Estimated by a model fitted to DFT

Nb(110) grown on TiSi2(021) (Cmcm)
functional: ML-estimated r2SCAN+rVV10
work of separation: 3.84 J/m^2

Co2FeSi(100) grown on RbGeI3(110)
functional: ML-estimated r2SCAN+rVV10
remark: this method failed a lab check: work of separation
work of separation: 1.31 J/m^2

Hf2Si(001) grown on Ca2GeO4(101)
functional: ML-estimated r2SCAN+rVV10
remark: this method failed a lab check: work of separation
work of separation: 1.53 J/m^2

tetragonal ZrO2(100) grown on PbS(110)
functional: ML-estimated r2SCAN+rVV10
work of separation: 0.74 J/m^2

Mo(110) grown on Na3P(10-10)
functional: ML-estimated r2SCAN+rVV10
remark: this method failed a lab check: work of separation
work of separation: 1.63 J/m^2

CuAl(001) grown on Ti3AlC(110)
functional: ML-estimated r2SCAN+rVV10
work of separation: 4.05 J/m^2

Cmcm LaRh(001) on Pnma Co2Si(001)
functional: ML-estimated r2SCAN+rVV10
work of separation: 3.21 J/m^2

I-42d CuAlS2(110) on F-43m LuNiSb(110)
functional: ML-estimated r2SCAN+rVV10
work of separation: 1.32 J/m^2

Sr(0001) grown on HfIr3(111)
functional: ML-estimated r2SCAN+rVV10
work of separation: 2.52 J/m^2

CuAl2(110) grown on Ni3Si(111)
functional: ML-estimated r2SCAN+rVV10
work of separation: 3.93 J/m^2

InTaO4(010) grown on cubic ZrO2(110)
functional: ML-estimated r2SCAN+rVV10
work of separation: 1.77 J/m^2

CoGe2(111) grown on Au(110)
functional: ML-estimated r2SCAN+rVV10
work of separation: 2.2 J/m^2